Machine-learning estimates, not calculations

crystal & method & remark & work of separation [J/m²] \\
\hline
P-6m2 WC(10-10) deposited on Pmmn RuB2(100) & ML-r²SCAN+rVV10 & - & 4.33 \\
Pt(001) on TaN-ended Ta2N(11−21) (ε-Fe2N structure) & ML-r²SCAN+rVV10 & this method has passed no lab check, and failed one on pairs that react & 5.37 \\
Pm-3n Nb3Sn(110) deposited on Fd-3m LaPt2(110) & ML-r²SCAN+rVV10 & - & 4.65 \\
P63/mmc Pt2Si3(0001) on P-6m2 ZrTe(10-10) & ML-r²SCAN+rVV10 & - & 1.26 \\
Fm-3m LaSb(100) deposited on Fm-3m Ag(100) & ML-r²SCAN+rVV10 & - & 1.35 \\
Pm-3m TiRu(110) deposited on Fm-3m InTe(100) & ML-r²SCAN+rVV10 & - & 2.22 \\
niobium monoxide-structured NbO(110)/Al3Sc(111) interface & ML-r²SCAN+rVV10 & this method has passed no lab check, and failed one on pairs that react & 2.81 \\
Pbcn Mo2C(010) deposited on Fd-3m YPt2(111) & ML-r²SCAN+rVV10 & - & 3.84 \\
P6_3/mmc Ru(0001) deposited on P6/mmm ScB2(11-20) & ML-r²SCAN+rVV10 & - & 4.6 \\
Fd-3m LaRh2(111) deposited on Pn-3m Cu2O(111) & ML-r²SCAN+rVV10 & this method failed a lab check: work of separation & 2.29 \\
P63/mmc Tm(0001) on Pm-3m LaB6(111) & ML-r²SCAN+rVV10 & - & 2.86 \\
Fm-3m Pd(111) deposited on Pm-3m ScPt3(111) & ML-r²SCAN+rVV10 & - & 4.18 \\